Surrogate-model predictions for known or invented materials:

Compound, Symmetry, Functional, Formation energy [eV per atom]
MnRu2Ge, P4/mmm, ML-r2SCAN meta-GGA, -0.3
CoMn2Au3, P4/mmm, ML-r2SCAN meta-GGA, -0.2